These calculated values have been blurred a little, so none is exact

{"compound": "monoclinic hafnium(IV) oxide", "space_group": "P2_1/c, #14", "system": "S_O–Cu_i pair", "method": "approximate HSE06", "remark": "a level of S_O–Cu_i may be missing", "binding energy (positive if they attract) (Fermi level at the conduction band's bottom) [eV]": 0.84}